# A fitted model's guesses for materials that may not exist (not simulated directly)

Within ML-r2SCAN+rVV10, the yttrium indium palladium oxide Y6In4Pd10O35 in Pm is found to have an electron effective mass of 1.94 electron masses.

Within ML-r2SCAN meta-GGA, Ba3Ca9Ge4O20 in P21 is found to have an electronic permittivity by r2SCAN of 3.42.

Within ML-r2SCAN with hybrid band edges, amorphous Sm0.7La0.3O1.5 on top of 4H-SiC (remark: a learned potential made the glass; this method failed a lab check; 4f levels left out) is found to have an electron barrier of -0.23 eV.

Within ML-r2SCAN+U, MgMn2F6 in R-3 is found to have a shear modulus of 15.0 GPa.